Surrogate-model predictions

According to ML-predicted HSE06, the Be–F complex (Be_i–F_i) in 4H-SiC (remark: shallow levels aren't counted) has an E(+1/-1) - E_VBM of 2.63 eV.

At the ML-estimated HSE06 level, the C–vacancy complex (C_O–V_O) in alpha-quartz GeO2 [P3121] (remark: shallow levels aren't counted) shows an E(+2/+1) - E_VBM of 2.02 eV.

At the ML-estimated HSE06 level, an interstitial Mn atom adjacent to an interstitial vanadium atom in diamond cubic Si [Fd-3m] (remark: shallow levels aren't counted) shows an E(+2/+1) - E_VBM of 0.49 eV.

At the ML-predicted HSE06 level, Ca replacing Hf adjacent to an interstitial vanadium atom in hafnium oxide (HfO2) [Pca21] (remark: shallow levels aren't counted) shows an E(-2/-3) - E_VBM of 5.24 eV.